# Approximate values from a learned model for materials that may not exist

1. amorphous P64Si36 oxide: ML-r2SCAN+rVV10 (remark: a learned potential made the glass) formation energy -2.47 eV/atom
2. Se48 Si23 Tc1 in C2: ML-DFT-r2SCAN shear modulus 10.9 GPa
3. hexagonal tungsten diboride (0001)/tetragonal Ba2ZnN2(110) interface: ML-r2SCAN+rVV10 with HSE06 band edges (remark: this method failed a lab check) electron Schottky barrier -0.02 eV
4. mercury indium aluminum telluride HgInAlTe4 in I-4, (100) surface plane: ML-r2SCAN+rVV10 IP 5.53 eV
5. Na1 S6 Sb2 Y1 in P-1: ML-DFT-HSE06 predicted band gap E_g 1.91 eV
6. glassy Al0.48Ge0.45Zr0.07O1.369N0.261: ML-DFT-r2SCAN (remark: a learned potential made the glass) low-frequency dielectric constant 10.0
7. Si0.5Ge0.5/MgS0.875Te0.125 on AlAs0.25P0.75(110): ML-HSE06+SOC (remark: this method failed a lab check) VBO (Si0.5Ge0.5 relative to MgS0.875Te0.125) 1.87 eV
8. hexagonal Mo2GaC(0001)/cubic barium oxide (100) interface: ML-r2SCAN+rVV10 with HSE06 band edges (remark: this method failed a lab check) electron Schottky barrier 0.40 eV
9. platinum tin sulfide PtSn3S8 in R-3m, (10-11) surface plane: ML-r2SCAN+rVV10 surface formation energy 0.54 J/m^2
10. intermetallic Zr3Ru4In in R-3m, (0001) surface plane: ML-DFT-r2SCAN WF 4.33 eV
11. Cs5Bi3Mo4O20 in Pmc21: ML-DFT-r2SCAN static ε_r 12.6
12. Ba2AlCr2Si2 in R-3m: ML-DFT-r2SCAN ħω_p 2.03 eV
13. intermetallic Lu3Pt2Ga9 in Imm2, pair of Pt_Lu and Lu_Pt antisite defects, charge: 0: ML-DFT-r2SCAN antisite pair formation energy (nearby sites) 2.68 eV
14. P63/mmc PtSb(10-10) on R-3c AlF3(10-14): ML-r2SCAN+rVV10 with HSE06 band edges (remark: this method failed a lab check) electron Schottky barrier 2.80 eV
15. potassium strontium chloride K6SrCl8 in Fm-3m: ML-DFT-r2SCAN r2SCAN high-frequency relative permittivity 2.20
16. glassy (Al2O3)0.51(Y2O3)0.31(Ta2O5)0.18: ML-r2SCAN+rVV10 (remark: a learned potential made the glass) mass per unit volume 5.08 g/cc